Rough figures, taken from calculations and perturbed at random

4H-SiC [P63mc], Mg on the Si sublattice with As occupying one Si site as its nearest neighbour by approximate HSE06 => binding energy for all-neutral constituents 2.54 eV
wurtzite GaN, sulfur atom occupying a nitrogen site beside phosphorus at a nitrogen site by approximate HSE06 => pair binding energy for a Fermi level at mid-gap 0.05 eV